Crystal, Method, Remark, Work per unit area to separate the interface into two free surfaces [J/m²]
B1 CdO(100)/tetragonal SrTiN2(001) interface, ML-r2SCAN+rVV10, this method failed a lab check, 1.14